Estimated by a model fitted to DFT

[ML-predicted r2SCAN+rVV10] cubic AcH2 (110) grown on hexagonal Ti2AlC (0001): interfacial work of separation = 1.43 J m-2
[ML-predicted r2SCAN+rVV10] Fm-3m HfC(100) on Pm-3m K3OI(100) (remark: this method failed a lab check: work of separation): interfacial work of separation = 1 J m-2